| Crystal | Symmetry | System | Method | Remark | Defect formation enthalpy at mid-gap E_F under the growth conditions most favourable to the defect [eV] |
|---|---|---|---|---|---|
| Ga3AlP4 | #121 | substitutional Si on the Al site | an ML model of the study of a defect (r2SCAN, against HSE06's band edges) | further charges may be stable | 0.10 |
| InAlN2 | #26 | substitutional Mg on the Al site | an ML model of the study of a defect (r2SCAN, against HSE06's band edges, with one trapped carrier's self-interaction removed) | further charges may be stable | 0.93 |